Values estimated by a neural network for materials that may not exist (not first-principles results).

Q: What does ML-r²SCAN+rVV10 give for the (010) face of Fr-Pt-Bi compound Fr2PtBi2 (Cmcm) (from the bulk band edges)?
A: The E_vac − E_VBM is 2.55 eV.

Q: What does ML-HSE06 give for the (001) face of ordered Mg0.5Cd0.5NiO2 (I-42m) (from the bulk band edges)?
A: The E_vac − E_VBM is 5.64 eV.

Q: What does ML-HSE06 give for the (101) surface of Na4Fe5O10 (P-1) (from the bulk band edges)?
A: The E_vac − E_VBM is 5.19 eV.

Task: estimate the ML-HSE06 result for the (100) face of scandium oxide (Sc2O3) (Pmma) (from the bulk band edges).
Answer: E_vac − E_VBM 7.31 eV

Q: What does ML-HSE06 give for the (40-1) face of rubidium barium uranium sulfide (Rb2Ba2US6) (C2/m) (from the bulk band edges)?
A: The E_vac − E_VBM is 5.15 eV.

Q: What does ML-r²SCAN+rVV10 give for the (001) face of ScAgBaSe2S (Cmcm) (from the bulk band edges)?
A: The E_vac − E_VBM is 4.50 eV.

Q: What does ML-HSE06 give for the (102) face of AgSrSF (P4/nmm) (from the bulk band edges)?
A: The E_vac − E_VBM is 4.98 eV.

Q: What does ML-HSE06 give for the (001) face of Cu14Mg21GeS30 (P-1) (from the bulk band edges)?
A: The E_vac − E_VBM is 5.46 eV.

Q: What does ML-r²SCAN+rVV10 give for the (101) face of Sn2BiF7 (Pnma) (from the bulk band edges)?
A: The E_vac − E_VBM is 6.53 eV.

Q: What does ML-r2SCAN give for the (110) face of TiOS (P2_13) (from the bulk band edges)?
A: The E_vac − E_VBM is 6.79 eV.

Task: estimate the ML-r2SCAN result for the (001) face of gallium ruthenium oxide (GaRuO4) (P2_1/c) (from the bulk band edges).
Answer: E_vac − E_VBM 6.48 eV

Q: What does ML-HSE06 give for the (100) surface of RuSi4P4 (P1) (from the bulk band edges)?
A: The E_vac − E_VBM is 5.92 eV.

Q: What does ML-r2SCAN give for the (103) surface of Al2Ge2O7 (P21/m) (from the bulk band edges)?
A: The E_vac − E_VBM is 8.33 eV.

Task: estimate the ML-HSE06 result for the (110) face of strontium magnesium aluminum nitride (Sr2MgAlN3) (P4_1) (from the bulk band edges).
Answer: E_vac − E_VBM 3.11 eV

Q: What does ML-r2SCAN give for the (001) face of tin niobium oxide (Sn2Nb2O7) (C2/c) (from the bulk band edges)?
A: The E_vac − E_VBM is 5.72 eV.

Task: estimate the ML-HSE06 result for the (110) face of spinel Fe2MgO4 (from the bulk band edges).
Answer: E_vac − E_VBM 6.82 eV

Q: What does ML-HSE06 give for the (100) face of calcium zirconium sulfide (CaZrS3) (Pnma) (from the bulk band edges)?
A: The E_vac − E_VBM is 6.64 eV.

Task: estimate the ML-r²SCAN+rVV10 result for the (111) face of strontium selenide (SrSe) (Fm-3m) (from the bulk band edges).
Answer: E_vac − E_VBM 3.99 eV

Task: estimate the ML-HSE06 result for the (20-21) surface of Ba2MgH6 (P63mc) (from the bulk band edges).
Answer: E_vac − E_VBM 5.27 eV

Q: What does ML-HSE06 give for the (010) face of TeO3 (Pna2_1) (from the bulk band edges)?
A: The E_vac − E_VBM is 10.90 eV.

Q: What does ML-r²SCAN+rVV10 give for the (100) face of zinc tin sulfide (Zn26SnS27) (F-43m) (from the bulk band edges)?
A: The E_vac − E_VBM is 4.89 eV.

Task: estimate the ML-r²SCAN+rVV10 result for the (001) face of Cs3AsTe3 (P2_1/c) (from the bulk band edges).
Answer: E_vac − E_VBM 3.62 eV

Q: What does ML-HSE06 give for the (100) face of CsNTe2O4F2 (P2_1/c) (from the bulk band edges)?
A: The E_vac − E_VBM is 6.86 eV.

Task: estimate the ML-HSE06 result for the (100) face of YOF (P4/nmm) (from the bulk band edges).
Answer: E_vac − E_VBM 6.33 eV